We used a machine-learned model to estimate what the named method would give for every value below; these are not calculations or measurements. Some random noise has been added.

The surrogate HSE06 value of the binding energy for a defect pair in ZrO2 with Ge on the Zr sublattice next to one C atom in place of a host Zr atom (remark: all defects neutral) is about 0.2 eV.
If you need the work of separation for orthorhombic perovskite-type LaScO3(100) coated with Mo(110), with 9.8e14 atoms/cm² of C at the boundary (remark: this method failed a lab check: a work of adhesion's change between two substrates), surrogate r2SCAN+rVV10 gives about 1.2 J/m².
The surrogate HSE06 data give the binding energy (drop in energy from two distant neutral defects to one neutral pair) for Si occupying one Se site in the first coordination shell of a single Zr atom replacing Mo in monolayer MoSe2 as about 0.7 eV.
Modelling the Ge2V cluster in Si with one Cr atom in an interstitial position attached with surrogate HSE06, one finds that the incremental binding energy (separate cluster and interstitial minus the combined complex, all neutral) is 3.1 eV.
The surrogate HSE06 result for the overall cluster binding energy (all species neutral, positive when more stable than the fully separated parts) of the vacancy-centred AlSi2V cluster in germanium is 1.0 eV.
